Estimates for ideal, clean interfaces

[ML-r2SCAN+rVV10] P-4m2 HgCdTe2(100) [zincblende (110)]/F-43m HoNiSb(110) stack: ideal work of separation (W_sep) = 1.5 J m⁻²
[ML-r2SCAN+rVV10] Fm-3m Al(110)/Fm-3m La(110) stack: ideal work of separation (W_sep) = 2.3 J m⁻²